Machine-learning estimates, not calculations

At the ML-predicted r2SCAN+rVV10 level, Os (0001) bonded to anti-CdI2-type Nb2C (0001) (remark: this method has passed no lab check, and failed one on pairs that react) shows a work of separation of 6 J m-2. According to ML-predicted r2SCAN+rVV10, hexagonal Zr (0001) deposited on tetragonal Mo5Si3 (101) has a work of separation of 4.3 J m-2. According to ML-predicted r2SCAN+rVV10, TaN (11-20) [P-6m2] deposited on fluorite-type PtIn2 (110) has a work of separation of 2.4 J m-2. At the ML-predicted r2SCAN+rVV10 level, hexagonal CdS (10-10) deposited on tetragonal AgAuF4 (112) shows a work of separation of 0.9 J m-2. According to ML-predicted r2SCAN+rVV10, tetragonal CoPt (100) deposited on cubic ZrOS (110) (remark: this method failed a lab check: work of separation) has a work of separation of 1.8 J m-2. According to ML-predicted r2SCAN+rVV10, hexagonal Re (0001) deposited on orthorhombic PtGe2 (010) has a work of separation of 3.2 J m-2. At the ML-predicted r2SCAN+rVV10 level, Im-3m W(110) on Pm-3n Mo3Ge(110) shows a work of separation of 5.3 J m-2. At the ML-predicted r2SCAN+rVV10 level, cubic Mo3Si (100) deposited on tetragonal Cu2CdSnS4 (001) (remark: this method failed a lab check: work of separation) shows a work of separation of 2.3 J m-2.